Estimates for ideal, clean interfaces

Crystal	Method	Remark	Work of separation [J/m²]
Fm-3m Cu(110) on Fm-3m Ca(111)	ML-predicted r²SCAN+rVV10	-	2.43
Cmcm TiSi2(010) on Fm-3m NaCl(100)	ML-predicted r²SCAN+rVV10	this method failed a lab check: work of separation	0.47
film of AgCd2GaS4(110) [Pmn21] on Cu2MgSiSe4(110) [Pmn21]	ML-predicted r²SCAN+rVV10	-	0.78
film of NbN(10-10) [P-6m2] on YNiSb(110) [F-43m]	ML-predicted r²SCAN+rVV10	this method failed a lab check: work of separation	1.81
P63/mmc NiSb(10-10) on Cmcm ZrSi2(010)	ML-predicted r²SCAN+rVV10	-	2.11
film of PtS(100) [P42/mmc] on Nd2O2Se(0001) [P-3m1]	ML-predicted r²SCAN+rVV10	-	1.23
film of Cu(111) [Fm-3m] on K2PdCl6(111) [Fm-3m]	ML-predicted r²SCAN+rVV10	this method failed a lab check: work of separation	1.27
film of Pt2Ge3(001) [Pnma] on Be(10-10) [P63/mmc]	ML-predicted r²SCAN+rVV10	-	2.64
film of Ta3Al2C(100) [P4132] on Os(10-11) [P63/mmc]	ML-predicted r²SCAN+rVV10	-	5.37
film of CuGaTe2(110) [I-42d] on ZnTe(110) [F-43m]	ML-predicted r²SCAN+rVV10	-	0.92
film of MgTiO3(0001) [R-3] on SiO2(101) [I-42d]	ML-predicted r²SCAN+rVV10	-	1.23
Pm-3m PrHg(111) on Im-3m Mo(111)	ML-predicted r²SCAN+rVV10	-	3.18
film of PdSb2(100) [Pa-3] on Be(10-11) [P63/mmc]	ML-predicted r²SCAN+rVV10	-	1.6
Sc(0001) on top of Al-terminated 211 MAX-type Ti2AlC(0001)	ML-predicted r²SCAN+rVV10	this method has passed no lab check, and failed one on pairs that react	2.97
film of LuS(100) [Fm-3m] on Al(100) [Fm-3m]	ML-predicted r²SCAN+rVV10	-	1.43
film of HoTl(110) [Pm-3m] on LiTa3O8(110) [C2/c]	ML-predicted r²SCAN+rVV10	this method failed a lab check: work of separation	1.9
film of ZrRu(100) [Pm-3m] on HfGeTe4(010) [Cmc21]	ML-predicted r²SCAN+rVV10	this method failed a lab check: work of separation	2.47
P-4m2 AlInAs2(100) [zincblende (110)] on C2/m As2Te3(001)	ML-predicted r²SCAN+rVV10	-	0.47
film of V(100) [Im-3m] on Ni3S2(21-31) [R32]	ML-predicted r²SCAN+rVV10	-	4.15
film of VP(10-10) [P63/mmc] on Ta2C(0001) [P-3m1]	ML-predicted r²SCAN+rVV10	-	4.03
F-43m TaRuSb(110) on F-43m BP(100)	ML-predicted r²SCAN+rVV10	-	3.41
P6/mmm YB2(11-20) on P42/mnm SnO2(110)	ML-predicted r²SCAN+rVV10	this method failed a lab check: work of separation	2.09
Ag(111) on top of TaN-terminated TaN(10−11) (tungsten carbide type)	ML-predicted r²SCAN+rVV10	this method has passed no lab check, and failed one on pairs that react	2.07
P-6m2 WC(10-10) on I-4 Ni3P(100)	ML-predicted r²SCAN+rVV10	-	3.55
film of Ca2AsI(10-11) [R-3m] on Bi2O2Se(103) [I4/mmm]	ML-predicted r²SCAN+rVV10	-	0.76
film of W5Si3(100) [I4/mcm] on TiSe(10-10) [P63/mmc]	ML-predicted r²SCAN+rVV10	-	1.55
film of ZnGa2S4(100) [I-4] on TlF(100) [Pbcm]	ML-predicted r²SCAN+rVV10	-	0.22
film of ZnGa2Te4(100) [I-4] on NaCl(100) [Fm-3m]	ML-predicted r²SCAN+rVV10	-	0.13
film of MnGa(001) [P4/mmm] on SrHg(100) [Pm-3m]	ML-predicted r²SCAN+rVV10	-	2.31
film of TaAs(101) [I41md] on CdS(100) [F-43m]	ML-predicted r²SCAN+rVV10	this method failed a lab check: work of separation	2.42
I4/mmm TaNi2(001) on I4/mmm Sr4P2O(001)	ML-predicted r²SCAN+rVV10	this method failed a lab check: work of separation	1.74
film of Co(110) [Fm-3m] on Ni3Sn4(100) [C2/m]	ML-predicted r²SCAN+rVV10	-	3.42